Predictions of a model fitted to DFT for known or invented materials:

Q: What does ML-r²SCAN+rVV10 give for the (001) surface plane of gold(I) bromide (space group I-42m, #121)?
A: The specific surface energy is 0.14 J/m^2.